A fitted model's guesses for real and hypothetical materials (not calculations)

ML-r²SCAN+rVV10 predicts that rhombohedral Sb$_{2}$Te$_{3}$ (0001) covered by rock-salt ErAs (100) (remark: this method failed a lab check) has a work of separation of 0.46 J/m². ML-r²SCAN+rVV10 gives amorphous ZrO$_{2}$-HfO$_{2}$-La$_{2}$O$_{3}$-Nb$_{2}$O$_{5}$ (37 mol% HfO$_{2}$, 14.8 mol% La$_{2}$O$_{3}$ and 8.6 mol% Nb$_{2}$O$_{5}$, balance ZrO$_{2}$) (remark: a learned potential made the glass) a formation energy of -3.61 eV/atom. ML-r2SCAN meta-GGA gives the (010) surface of Ta8Si6Mo4C (C2/m) a work function of 4.50 eV. ML-r2SCAN meta-GGA predicts that the (001) surface of Mn1 Sb2 Sr1 (No. 139) has a surface energy of 0.87 J/m². ML-r2SCAN meta-GGA gives amorphous Se68Ta16Mg16 oxide (remark: a learned potential made the glass) a formation energy of -1.95 eV/atom. ML-HSE06+SOC gives the In$_{x}$Ga$_{1-x}$As (x = 0.3125)/Al$_{x}$Ga$_{1-x}$P (x = 0.375) heterojunction on a (001) GaAs substrate (remark: this method failed a lab check) an electron barrier from the first layer into the second of 0.24 eV. ML-GGA-PBEsol gives Mo1 Ni1 Rh2 (No. 59) a bulk modulus of 287 GPa. ML-r2SCAN meta-GGA gives In7 O24 Pd1 Y8 (No. 2) a bulk modulus of 166 GPa.